# Machine-learning estimates for possibly hypothetical materials (not calculations)

| crystal | space group | case | theory | result |
|---|---|---|---|---|
| AlNOF₄ | Pmmn | - | ML-r2SCAN+rVV10 | estimated energy gap 2.8 eV |
| Pb₈Pt₂Co₁₈Ga₃Nb₁₅ | Immm | - | ML-r2SCAN | ωp 1.6 eV |
| BaCaSnSe4 | P21/m | (010) surface, from the bulk band edges | ML-r2SCAN+rVV10 | IP 5.9 eV |
| Ce2S3 | Pbcn | (100) surface, from the bulk band edges | ML-HSE06 | IP 5.4 eV |